Q: What does ML-r²SCAN+rVV10 with HSE06 band edges give for the LaRhO3(100)/CuInS2(110) heterojunction?
A: The valence offset (film less substrate) is -0.3 eV.

Task: estimate the ML-r²SCAN+rVV10 with HSE06 band edges result for P-3m1 SnSe2(0001) on Pm-3m CaZrO3(110).
Answer: valence offset (film less substrate) 0.3 eV

Q: What does ML-r²SCAN+rVV10 with HSE06 band edges give for Fm-3m ScN(100) on P2/c FeTaO4(010)?
A: The valence offset (film less substrate) is 2.5 eV.

Q: What does ML-r²SCAN+rVV10 with HSE06 band edges give for the GaP(100)/ZnAl2S4(100) heterojunction?
A: The valence offset (film less substrate) is 1.3 eV.

Task: estimate the ML-r²SCAN+rVV10 with HSE06 band edges result for the KH(110)/BiSe2(100) heterojunction.
Answer: valence offset (film less substrate) -1.2 eV

Task: estimate the ML-r²SCAN+rVV10 with HSE06 band edges result for the LiBr(110)/CaCd2As2(0001) heterojunction.
Answer: valence offset (film less substrate) -3.1 eV

Task: estimate the ML-r²SCAN+rVV10 with HSE06 band edges result for F-43m GaP(111)B on F-43m SiC(110), fit 2.
Answer: valence offset (film less substrate) 0.8 eV

Q: What does ML-r²SCAN+rVV10 with HSE06 band edges give for the ScVO4(101)/monoclinic Ga2O3(100) heterojunction, coincidence cell 2?
A: The valence offset (film less substrate) is 0.1 eV.

Q: What does ML-r²SCAN+rVV10 with HSE06 band edges give for the Ca3BN3(110)/trigonal SiO2(10-10) heterojunction?
A: The valence offset (film less substrate) is 4.4 eV.

Q: What does ML-r²SCAN+rVV10 with HSE06 band edges give for Immm CsS(011) on P-4m2 InGaP2(112) [zincblende (110)]?
A: The valence offset (film less substrate) is -0.1 eV.

Task: estimate the ML-r²SCAN+rVV10 with HSE06 band edges result for the Ag2O(100)/CaCd2Sb2(0001) heterojunction, coincidence cell 2.
Answer: valence offset (film less substrate) -1.0 eV

Task: estimate the ML-r²SCAN+rVV10 with HSE06 band edges result for Cmce KO(010) on Pna21 BiInO3(110).
Answer: valence offset (film less substrate) 0.8 eV

Q: What does ML-r²SCAN+rVV10 with HSE06 band edges give for the YInO3(11-20)/ZnCr2O4(100) heterojunction?
A: The valence offset (film less substrate) is -0.7 eV.

Task: estimate the ML-r²SCAN+rVV10 with HSE06 band edges result for P21/m ZrSe3(001) on R-3c Al2O3(01-12), fit 2.
Answer: valence offset (film less substrate) 2.0 eV

Q: What does ML-r²SCAN+rVV10 with HSE06 band edges give for the monoclinic Al2O3(100)/perovskite CaSnO3(100) heterojunction?
A: The valence offset (film less substrate) is 0.6 eV.

Task: estimate the ML-r²SCAN+rVV10 with HSE06 band edges result for the NaTmS2(10-14)/monoclinic Al2O3(100) heterojunction (remark: 4f levels left out).
Answer: valence offset (film less substrate) 2.3 eV